ML estimates for real and hypothetical materials (not simulated directly):

Formula; Space group; Case; Method; Remark; Result
Au₄Pt₂La₃; C2/m, monoclinic; -; ML-r2SCAN meta-GGA; -; estimated electronic band gap 0.00 eV
calcium metasilicate (CaSiO₃); P2₁2₁2₁, orthorhombic; vanadium atom occupying a silicon lattice site; ML-HSE06 hybrid DFT; further charges may be stable; (0/-) CTL above the VBM 4.59 eV
Pb(111)/diamond-structured C(111); -; -; ML-r2SCAN+rVV10 with HSE06 band edges; -; n-type Schottky barrier height 3.77 eV
hexagonal CuS(0001)/cubic Si(111) interface; -; -; ML-r2SCAN+rVV10 with HSE06 band edges; this method failed a lab check; n-type Schottky barrier height 0.58 eV
H₁₇C₂₂S₂N₃O₁₀; Pnma, orthorhombic; nitrogen vacancy (V(N)) diffusion, ion charge: 2, path: the easiest; ML-HSE06 on a learned potential's paths; -; migration energy ΔE_m 1.36 eV
Cd₃Ta gate on a-SiO₂; -; -; ML-r2SCAN meta-GGA; "a learned potential made the glass; this method failed a lab check"; effective work function (EWF) 3.79 eV
amorphous LaYO3 on InGaAs2; -; -; ML-r2SCAN with hybrid band edges; "a learned potential made the glass; this method failed a lab check"; conduction-band offset ΔE_c (LaYO₃ minus InGaAs₂) 2.66 eV
calcium disilicide (CaSi₂); Fm-3m, cubic; (100)-oriented surface; ML-r2SCAN+rVV10; -; WF 3.58 eV